MnZr(PO$_4$)$_2$ in P2$_1$/m, no. 11
functional: ML-r²SCAN+U
maximum integrated spin magnetization within an atomic sphere: 4.3 μB

Sr$_2$Rh$_3$GeSi$_4$ in P$\bar{4}$m2, no. 115
functional: ML-r²SCAN
lowest-energy plasmon: 16 eV

BaSc2C2 in I4/mmm
functional: ML-r²SCAN
elastic anisotropy (universal index): 1.5

lanthanum cobalt aluminum oxide (LaCo$_2$AlO$_5$) in P6$_3$/mmc, no. 194
functional: ML-r²SCAN+U
mean atomic volume: 12 Å³/atom

MgAgAu2Al2 in P-3m1
functional: ML-r²SCAN
Poisson's ratio σ: 0.34

Mg$_6$Sc$_{18}$PtRh$_4$Au$_3$ in P4/mmm, no. 123
functional: ML-r²SCAN
reflectance at 650 nm: 55 %

aluminum arsenide (Al$_5$As$_2$) in P$\bar{4}$m2, no. 115
functional: ML-r²SCAN
reflectance at 450 nm: 61 %

Gd2PtZn16 in Fm-3m
functional: ML-r²SCAN
bulk modulus of elasticity: 100 GPa

AlAs0.75P0.25/In0.4375Al0.125Ga0.4375As on ZnS0.8125Te0.1875(001)
functional: ML-HSE06 + SOC
predicted E$_g$(In$_{0.4375}$Al$_{0.125}$Ga$_{0.4375}$As): 1.0 eV

ZnAl$_2$SiO$_6$ in C2/c, no. 15
functional: ML-r²SCAN
wavenumber of the most intense infrared band: 939 1/cm

InCoIr2Pd3 in I4/mmm
functional: ML-r²SCAN
ρλ along the worst axis: 19 ×10⁻¹⁶ Ω m²

Sc2MgPdO6 in P21/c
functional: ML-r²SCAN + SOC
r²SCAN bandgap including SOC: 2.1 eV

magnesium tin sulfide (MgSn$_2$S$_3$) in Fddd, no. 70
functional: ML-r²SCAN+rVV10
density of states effective mass of holes: 0.32 m0

H$_4$Si$_3$O$_4$ in P2$_1$/c, no. 14
functional: ML-r²SCAN
largest phonon band gap: 1087 1/cm

Fe$_2$In$_2$Te$_3$I$_2$ in C2, no. 5
functional: ML-r²SCAN+rVV10
theoretical density: 5.3 g/cm³

Mn$_4$Be$_4$Zn$_7$OsS$_{16}$ in P1, no. 1
functional: ML-r²SCAN
specific heat c$_v$ at 298 K: 0.49 J g⁻¹ K⁻¹